Calculated results with some random noise added

Crystal	Symmetry	Case	Method	Remark	Result
alpha-GaN	-	nearest-neighbour configuration of Mn at a site normally held by Ga and an extra Ga atom between lattice sites	approximate HSE06	Mn_Ga–Ga_i(+2) has rearranged away from the named sites; Mn_Ga–Ga_i(+1) has rearranged away from the named sites	transition level above valence band (+2/+1) 2.67 eV
cubic Y2O3	Ia-3	Ge on Y's site next to Zr on Y's site	approximate HSE06	-	-1/-2 thermodynamic level (from VBM) 4.95 eV